# Estimates from a network trained on simulations for known or invented materials

ML-r²SCAN gives amorphous Al45.8O24.9N29.2 (remark: a learned potential made the glass) a static relative permittivity ε_r of 9.5.
ML-r²SCAN gives amorphous Hf71P19Zr10 oxide (remark: a learned potential made the glass) a static relative permittivity ε_r of 15.0.
ML-r²SCAN predicts that amorphous silicon hafnium lanthanum oxide (Si0.46Hf0.37La0.17O1.915) (remark: a learned potential made the glass) has a static relative permittivity ε_r of 11.4.
ML-r²SCAN gives amorphous zirconium tantalum oxide (Zr0.66Ta0.34O2.17) (remark: a learned potential made the glass) a static relative permittivity ε_r of 22.4.
ML-r²SCAN predicts that amorphous aluminum tantalum lanthanum oxide (Al0.65Ta0.25La0.1O1.75) (remark: a learned potential made the glass) has a static relative permittivity ε_r of 12.8.
ML-r²SCAN predicts that amorphous Al43.4Sc1.8O28.5N26.3 (remark: a learned potential made the glass) has a static relative permittivity ε_r of 9.8.
ML-r²SCAN predicts that amorphous indium tin zinc tantalum oxide (In0.34Sn0.35Zn0.17Ta0.14O1.73) (remark: a learned potential made the glass) has a static relative permittivity ε_r of 16.2.
ML-r²SCAN predicts that amorphous silicon barium zirconium oxide (Si0.45Ba0.32Zr0.23O1.68) (remark: a learned potential made the glass) has a static relative permittivity ε_r of 11.2.
ML-r²SCAN predicts that amorphous indium aluminum tin zinc oxide (In0.62Al0.24Sn0.08Zn0.06O1.51) (remark: a learned potential made the glass) has a static relative permittivity ε_r of 14.2.
ML-r²SCAN predicts that amorphous Ge30Se54As16 (remark: a learned potential made the glass) has a static relative permittivity ε_r of 10.8.
ML-r²SCAN gives amorphous tantalum barium niobium oxide (Ta0.71Ba0.16Nb0.13O2.26) (remark: a learned potential made the glass) a static relative permittivity ε_r of 18.5.
ML-r²SCAN gives amorphous Pb68Mg32 oxide (remark: a learned potential made the glass) a static relative permittivity ε_r of 17.2.
ML-r²SCAN gives amorphous lanthanum tantalum barium oxide (La0.54Ta0.4Ba0.06O1.87) (remark: a learned potential made the glass) a static relative permittivity ε_r of 20.9.
ML-r²SCAN predicts that amorphous Bi-Zn-O (cation ratio Bi:Zn = 92:8) (remark: a learned potential made the glass) has a static relative permittivity ε_r of 24.9.
ML-r²SCAN predicts that amorphous Te-Sb-S-Ge (32 at.% Sb, 11 at.% S and 5 at.% Ge, balance Te) (remark: a learned potential made the glass) has a static relative permittivity ε_r of 40.1.
ML-r²SCAN predicts that amorphous (Al0.47In0.41Ga0.12)2O3 (remark: a learned potential made the glass) has a static relative permittivity ε_r of 11.8.